Output of a DFT surrogate for materials that may not exist (not first-principles results).

We ran ML-r²SCAN on Ni21Mg7B24S9O3 (Cmmm, orthorhombic) and found that its predicted VBM–CBM gap is 0.0 eV. We ran an ML model of a dielectric-dependent hybrid + SOC on the LaInO3–LaAl0.75In0.25O3 heterointerface (substrate: BaTiO3(001)) (remark: this method failed a lab check) and found that its valence band offset ΔEv (positive if lower in LaAl0.75In0.25O3) is 0.2 eV. When NaMgPO4 (Pnma) is calculated with ML-r²SCAN, the mh is 4 mₑ. When the (0001) face of Na3P (trisodium phosphide) (P63/mmc, hexagonal) is calculated with ML-r²SCAN, the specific surface energy is 0.4 J m-2. We ran ML-r²SCAN on the neutral Sb vacancy (V_Sb) in Ho3SbO7 (Cmcm, orthorhombic) (Sb-rich conditions) and found that its formation energy E_f is 10.9 eV. We ran ML-r2SCAN+rVV10 on a bilayer of TaNiTe2 (remark: this method failed a lab check) and found that its work of adhesion is 0.37 J m-2. When Li on Be's site in CaBe2As2 (P-3m1) is calculated with ML-HSE (remark: further charges may be stable), the acceptor ionization energy (0/1-) is 0.0 eV. When BiCu2NaRbI7 (P-1, triclinic) is calculated with ML-r2SCAN+rVV10, the electron effective mass is 0.6 mₑ. We ran ML-r²SCAN on a-As8S79Si13 (remark: a learned potential made the glass) and found that its static relative permittivity is 5.2. When Ag4Mg2La (I4/mmm, tetragonal) is calculated with ML-r²SCAN, the compression modulus is 69 GPa. We ran ML-r²SCAN on Ni2Mg5 (C2/c, monoclinic) and found that its shear modulus G is 27 GPa. When LaMnNi2 (P63/mmc, hexagonal) is calculated with ML-r2SCAN+rVV10, the predicted VBM–CBM gap is 0.0 eV. When the (110) surface of AlCr3 (Fm-3m) is calculated with ML-RPBE, the *CO adsorption energy ΔE from RPBE is -1.7 eV. When ordered K1.5Na0.5SO4(01-11) surface (P-3m1, trigonal) (from the bulk band edges) is calculated with ML-HSE, the E_vac − E_VBM is 6.3 eV. We ran ML-r²SCAN on SnMg3BaN4 (I-42d, tetragonal) (at 300 kelvin) and found that its monoisotopic lattice thermal conductivity is 5 W m-1 K-1. We ran ML-HSE on PtNiCa3Ba3C6N6(0001) surface (P63/m, hexagonal) (from the bulk band edges) and found that its E_vac − E_VBM is 2.7 eV.